Surrogate-model predictions

According to ML-HSE06, substitutional Re on the Al site paired with substitutional Sc on the Al site in corundum (alumina) (remark: shallow levels aren't counted) has a (4+/3+) charge transition level above the VBM of 0.78 eV.

According to estimated HSE06, a Ni interstitial paired with a vanadium interstitial in cubic boron arsenide (No. 216) (remark: shallow levels aren't counted) has a (+/0) charge transition level above the VBM of 1.24 eV.

At the estimated HSE06 level, C on O's site next to O on Mg's site in MgO (Fm-3m) (remark: shallow levels aren't counted) shows a (6+/4+) charge transition level above the VBM of 0.39 eV.

At the surrogate HSE06 level, substitutional Fe on the Al site paired with substitutional O on the N site in aluminum nitride (remark: shallow levels aren't counted) shows a (0/2-) charge transition level above the VBM of 5.42 eV.

At the ML-estimated HSE06 level, a Li interstitial paired with a N interstitial in zinc oxide (remark: shallow levels aren't counted) shows a (2+/+) charge transition level above the VBM of 0.53 eV.

At the ML-estimated HSE06 level, As on Si's site next to Cl on Si's site in diamond cubic Si (Fd-3m) (remark: shallow levels aren't counted) shows a (2+/+) charge transition level above the VBM of 0.49 eV.

At the estimated HSE06 level, substitutional Re on the Sn site paired with a H interstitial in alpha-tin monoxide (remark: shallow levels aren't counted) shows a (3+/2+) charge transition level above the VBM of 0.01 eV.

According to ML-predicted HSE06, substitutional Ti on the Hf site paired with a Cu interstitial in monoclinic hafnium oxide (remark: shallow levels aren't counted) has a (2+/+) charge transition level above the VBM of 2.39 eV.

At the ML-predicted HSE06 level, a substitutional Ag atom paired with a substitutional B atom in diamond (carbon) (remark: shallow levels aren't counted) shows a (2-/3-) charge transition level above the VBM of 4.73 eV.

At the surrogate HSE06 level, interstitial Na next to interstitial Ni in rutile TiO2 (P42/mnm) (remark: shallow levels aren't counted) shows a (2+/+) charge transition level above the VBM of 2.7 eV.

At the ML-HSE06 level, a substitutional I atom paired with a substitutional Pd atom in germanium (remark: shallow levels aren't counted) shows a (+/0) charge transition level above the VBM of 0.73 eV.

At the ML-predicted HSE06 level, substitutional Y on the Hf site paired with a Zr-site vacancy in HZO (No. 7) (long-range-ordered alloy) (remark: shallow levels aren't counted) shows a (0/-) charge transition level above the VBM of 1.04 eV.